Neural-network predictions for real and hypothetical materials (not first-principles results):

ML-r2SCAN+rVV10 with HSE06 band edges run on Pt(100)/Ca2ZnN2(001) interface (remark: this method failed a lab check) finished: n-type Schottky barrier height = 0.97 eV
ML-r2SCAN+rVV10 with HSE06 band edges run on R-3m PdCoO2(01-12) on P21/m TiS3(001) (remark: this method failed a lab check) finished: n-type Schottky barrier height = 0.23 eV
ML-r2SCAN+rVV10 with HSE06 band edges run on Pmmn Ag3Sn(100) on P212121 As2O5(100) (remark: this method failed a lab check) finished: n-type Schottky barrier height = 0.10 eV
ML-r2SCAN+rVV10 with HSE06 band edges run on P21/m Ir4Si5(001) on P63mc CdSe(10-10) (remark: this method failed a lab check) finished: n-type Schottky barrier height = 0.09 eV
ML-r2SCAN+rVV10 with HSE06 band edges run on Au(100)/BiOF(001) interface (remark: this method failed a lab check) finished: n-type Schottky barrier height = 1.38 eV
ML-r2SCAN+rVV10 with HSE06 band edges run on K(110)/YF3(010) interface (remark: this method failed a lab check) finished: n-type Schottky barrier height = 1.89 eV
ML-r2SCAN+rVV10 with HSE06 band edges run on Ti3AlC(100)/Sb2S3(100) interface (remark: this method failed a lab check) finished: n-type Schottky barrier height = 0.66 eV
ML-r2SCAN+rVV10 with HSE06 band edges run on Ho(0001)/CuScO2(10-10) interface (remark: this method failed a lab check; 4f levels left out) finished: n-type Schottky barrier height = 1.33 eV
ML-r2SCAN+rVV10 with HSE06 band edges run on Nb2Se3(10-1)/Na3AgO2(110) interface (remark: this method failed a lab check) finished: n-type Schottky barrier height = 1.44 eV
ML-r2SCAN+rVV10 with HSE06 band edges run on Ta4N5(001)/KBr(100) interface (remark: this method failed a lab check) finished: n-type Schottky barrier height = 0.96 eV
ML-r2SCAN+rVV10 with HSE06 band edges run on P63/mcm Sc5Si3(10-10) on I4/m CsAgO(101) (remark: this method failed a lab check) finished: n-type Schottky barrier height = 0.23 eV
ML-r2SCAN+rVV10 with HSE06 band edges run on Fe(110)/cubic LaAlO3(110) interface, lattice match 2 (remark: this method failed a lab check) finished: n-type Schottky barrier height = 0.78 eV
ML-r2SCAN+rVV10 with HSE06 band edges run on P63/mmc Mg(0001) on Ama2 Sr2GeSe4(010), fit 2 (remark: this method failed a lab check) finished: n-type Schottky barrier height = 0.58 eV
ML-r2SCAN+rVV10 with HSE06 band edges run on P4/mmm MnPt(001) on P63mc GaN(10-10) (remark: this method failed a lab check) finished: n-type Schottky barrier height = 1.25 eV
ML-r2SCAN+rVV10 with HSE06 band edges run on Li(110)/InBr(010) interface (remark: this method failed a lab check) finished: n-type Schottky barrier height = 0.18 eV
ML-r2SCAN+rVV10 with HSE06 band edges run on hexagonal NbN(10-11)/BeS(100) interface (remark: this method failed a lab check) finished: n-type Schottky barrier height = 1.43 eV
ML-r2SCAN+rVV10 with HSE06 band edges run on P63/mmc CrSb(0001) on I4/mcm CsN3(112) (remark: this method failed a lab check) finished: n-type Schottky barrier height = 1.39 eV
ML-r2SCAN+rVV10 with HSE06 band edges run on Cu(111)/BaPdS2(110) interface (remark: this method failed a lab check) finished: n-type Schottky barrier height = 0.03 eV
ML-r2SCAN+rVV10 with HSE06 band edges run on Gd2BiO2(001)/NaRhO2(0001) interface (remark: this method failed a lab check; 4f levels left out) finished: n-type Schottky barrier height = 1.91 eV
ML-r2SCAN+rVV10 with HSE06 band edges run on TaB2(0001)/La2O2S(0001) interface (remark: this method failed a lab check) finished: n-type Schottky barrier height = 0.84 eV
ML-r2SCAN+rVV10 with HSE06 band edges run on Ti(0001)/cubic CdS(110) interface (remark: this method failed a lab check) finished: n-type Schottky barrier height = -0.12 eV
ML-r2SCAN+rVV10 with HSE06 band edges run on P6/mmm YbSi2(11-20) on F-43m CdTe(110) (remark: this method failed a lab check) finished: n-type Schottky barrier height = 0.28 eV
ML-r2SCAN+rVV10 with HSE06 band edges run on Fd-3m LiZn(100) on Pmc21 AlInN2(100) [wurtzite (11-20)] (remark: this method failed a lab check) finished: n-type Schottky barrier height = 0.84 eV
ML-r2SCAN+rVV10 with HSE06 band edges run on Al(100)/CuInTe2(110) interface (remark: this method failed a lab check) finished: n-type Schottky barrier height = 0.25 eV